At the ML-HSEsol level, Rb₂Sn₄PoCl₈ [I4/m, no. 87] shows an electronic permittivity of 4.07.
At the ML-r2SCANh level, SiWO₄ [Pnna, no. 52] shows an electronic permittivity of 5.04.